Estimates, from a fitted model

ML-estimated enthalpy of formation from the elements [eV atom⁻¹]:
TbHS | -1.71
Bi₂NiO₄ | -1.27
CoTe3CO9 | -1.22
Sc₂Si (#15) | -0.79
CeBrO | -3.29
LiIO2F2 | -1.52
La₂Sc₁₇ | -0.13
Se3Tl2 | -0.23
HfPb2 | -0.21
K₂WI₆ (#225) | -0.82
SrNd₂O₄ | -3.53
Ag₃P | 0.03
Sn₃I₂ | -0.31
Fe0.55Mn0.45Bi2O4 (P42/mbc) | -1.42
Li₂GeO₄ | -1.96
CSb3 | 0.31
NaTlSe₂ | -0.66
Ho₂Tl | -0.45
BaSO₃ | -2.48
Na₄LuI₃O₂ | -2.01
TlNdTe2 | -1.19
Rb₂TiI₆ | -1.26
SrH₂O₂ | -2.01
Sc5V | -0.05
F₆Si | -2.53
AlTeGe | -0.43
Ni₂CuGa | -0.29
Sr₃Si₂Sn₃WO₁₃ | -2.62
Co₂TiPd | -0.35
Nb2Sc2O7 | -3.31
Rb₂PdCl₄ | -1.65
Ca₂LuNbO₆ | -3.42